Estimated by a model fitted to DFT

| Crystal | Functional | Remark | Result |
|---|---|---|---|
| monoclinic Nb2Se (001)/hexagonal YbSi2 (11-21) stack | ML-estimated r²SCAN+rVV10 | - | interface separation energy 1.16 J/m^2 |
| rhombohedral RbLaS2 (0001)/hexagonal MoS2 (0001) stack | ML-estimated r²SCAN+rVV10 | - | interface separation energy 0.25 J/m^2 |
| cubic YPt3 (100)/orthorhombic LaRh (010) stack | ML-estimated r²SCAN+rVV10 | - | interface separation energy 3.63 J/m^2 |
| Fd-3m HfW2(111) on Im-3m Nb(110) | ML-estimated r²SCAN+rVV10 | - | interface separation energy 5.75 J/m^2 |
| orthorhombic Pd3Te2 (110)/tetragonal BaS3 (100) stack | ML-estimated r²SCAN+rVV10 | this method failed a lab check: work of separation | interface separation energy 0.9 J/m^2 |
| cubic SrMg (100)/cubic CsBr (100) stack | ML-estimated r²SCAN+rVV10 | this method failed a lab check: work of separation | interface separation energy 0.32 J/m^2 |
| zinc blende-structured SiC (110)–Y (0001) interface | ML-estimated r²SCAN+rVV10 | this method failed its lab check | work of interfacial separation per unit area 3.55 J/m^2 |
| Pnma Ni3B(010) on I41/amd Mo2N(100) | ML-estimated r²SCAN+rVV10 | - | interface separation energy 4.11 J/m^2 |
| cubic Mo (111)/cubic MgAu (100) stack | ML-estimated r²SCAN+rVV10 | - | interface separation energy 3.12 J/m^2 |
| hexagonal NaO (10-10)/tetragonal NiF2 (110) stack | ML-estimated r²SCAN+rVV10 | - | interface separation energy 1.03 J/m^2 |
| hexagonal WN (10-10)/hexagonal ScTe (10-10) stack | ML-estimated r²SCAN+rVV10 | - | interface separation energy 0.46 J/m^2 |
| rhombohedral Ti8C5 (0001)/rhombohedral PtTe (0001) stack | ML-estimated r²SCAN+rVV10 | - | interface separation energy 2.79 J/m^2 |
| C49-structured TiSi2 (001)–Mg (0001) interface | ML-estimated r²SCAN+rVV10 | this method has passed no lab check, and failed one on pairs that react | work of interfacial separation per unit area 1.79 J/m^2 |
| P4/mmm TiAl(110) on Pnma CaSnO3(001) | ML-estimated r²SCAN+rVV10 | this method failed a lab check: work of separation | interface separation energy 3.09 J/m^2 |
| cubic Pt (100)/orthorhombic PtSi (101) stack | ML-estimated r²SCAN+rVV10 | - | interface separation energy 3.96 J/m^2 |
| Pm-3m SrHg(111) on P4/nmm TaMoN(001) | ML-estimated r²SCAN+rVV10 | - | interface separation energy 1.13 J/m^2 |
| orthorhombic InGaN2 (100) [wurtzite (11-20)]/cubic ThO2 (110) stack | ML-estimated r²SCAN+rVV10 | - | interface separation energy 1.08 J/m^2 |
| Fm-3m Co2MnSn(100) on Fdd2 Sr3As4(110) | ML-estimated r²SCAN+rVV10 | this method failed a lab check: work of separation | interface separation energy 2.38 J/m^2 |
| I4/mmm In(001) on P63mc ZnO(0001)B | ML-estimated r²SCAN+rVV10 | this method failed a lab check: work of separation | interface separation energy 1.54 J/m^2 |
| PbWO4 (101)–Cd (0001) interface | ML-estimated r²SCAN+rVV10 | this method failed a lab check: a work of adhesion's change between two substrates | work of interfacial separation per unit area 0.43 J/m^2 |
| Pm-3m FeCo(110) on I4/mmm TiAl3(001) | ML-estimated r²SCAN+rVV10 | - | interface separation energy 4.33 J/m^2 |
| cubic HfB12 (110)/cubic PtIn2 (110) stack | ML-estimated r²SCAN+rVV10 | - | interface separation energy 2.48 J/m^2 |
| tetragonal Cu2CdGeSe4 (001)/cubic BeTe (110) stack | ML-estimated r²SCAN+rVV10 | - | interface separation energy 0.29 J/m^2 |
| I41/amd Mo2N(001) on P-62m SrAs(10-10) | ML-estimated r²SCAN+rVV10 | this method failed a lab check: work of separation | interface separation energy 1.8 J/m^2 |